Estimates for ideal, clean interfaces

estimated r²SCAN+rVV10 gives a Fe2B (001) (I4/mcm)/LaPd3 (111) (Pm-3m) junction a separation work of 2.9 J m-2.
estimated r²SCAN+rVV10 predicts that a MoP (10-10) (P-6m2)/LiC (011) (Immm) junction (remark: this method failed a lab check: work of separation) has a separation work of 0.78 J m-2.
estimated r²SCAN+rVV10 gives a Mo2GaC (0001) (P63/mmc)/V2GaC (0001) (P63/mmc) junction a separation work of 6.47 J m-2.
estimated r²SCAN+rVV10 gives a LaCuO3 (11-20) (R-3c)/YIr2 (100) (Fd-3m) junction a separation work of 3.3 J m-2.